a Fm-3m NdSb(100)/R-3c Cr2O3(01-12) stack was studied in ML-r2SCAN+rVV10 with HSE06 band edges (remark: this method failed a lab check; 4f levels left out), where its n-type barrier height equals 1.60 eV.
Within ML-r2SCAN+rVV10 with HSE06 band edges, a R32 Ni3Se2(01-12)/I-42d CuBSe2(101) stack (remark: this method failed a lab check) is found to have an n-type barrier height of 1.83 eV.
Within ML-r2SCAN+rVV10 with HSE06 band edges, a Pm-3n Nb3Sn(111)/P63/mmc BaAgSb(10-10) stack (remark: this method failed a lab check) is found to have an n-type barrier height of 0.51 eV.
Within ML-r2SCAN+rVV10 with HSE06 band edges, a Pm-3m ZrIr3(110)/Fm-3m PbSe(110) stack (remark: this method failed a lab check) is found to have an n-type barrier height of -0.11 eV.
a P63/mmc Mg(0001)/P4/nmm BaHCl(001) stack was studied in ML-r2SCAN+rVV10 with HSE06 band edges (remark: this method failed a lab check), where its n-type barrier height equals 1.41 eV.
Within ML-r2SCAN+rVV10 with HSE06 band edges, a Fm-3m Au(100)/P63cm GdInO3(10-10) stack (remark: this method failed a lab check; 4f levels left out) is found to have an n-type barrier height of 1.31 eV.
P4/mmm MnPt(001) on Cmcm CaSO4(001) was studied in ML-r2SCAN+rVV10 with HSE06 band edges (remark: this method failed a lab check), where its n-type barrier height equals 3.35 eV.
a Pnnm CrB4(001)/Pbca PdSe2(001) stack was studied in ML-r2SCAN+rVV10 with HSE06 band edges (remark: this method failed a lab check), where its n-type barrier height equals 0.34 eV.
Within ML-r2SCAN+rVV10 with HSE06 band edges, a P6/mmm NbB2(11-20)/P63/mmc LiO(0001) stack (remark: this method failed a lab check) is found to have an n-type barrier height of 3.14 eV.
a Cmcm YSi(111)/I-42d ZnGeAs2(110) stack was studied in ML-r2SCAN+rVV10 with HSE06 band edges (remark: this method failed a lab check), where its n-type barrier height equals 0.54 eV.
R-3m Bi4Se3(0001) on P4mm PbTiO3(210) was studied in ML-r2SCAN+rVV10 with HSE06 band edges (remark: this method failed a lab check), where its n-type barrier height equals 1.42 eV.
Fm-3m VH2(111) on R-3 ZnGeO3(0001) was studied in ML-r2SCAN+rVV10 with HSE06 band edges (remark: this method failed a lab check), where its n-type barrier height equals 1.25 eV.